Estimates, from a fitted model

For each compound: ML-estimated static relative permittivity; ML-estimated energy of formation [eV/atom]; ML-estimated thermal conductivity [W/(m K)]; ML-estimated bulk modulus B [GPa]
InN2OTa | 67 -1.2 5.8 210
Pb0.98Sr0.02HfO3 | 110 -2.7 2.3 130
Pbca H2LiMoO5Rb | 6.1 -1.8 1.3 23
Sr3BaNb2O9 | 23 -3.2 1.6 90
La0.32Ca0.68MnO3 | 31 -2.7 2.8 180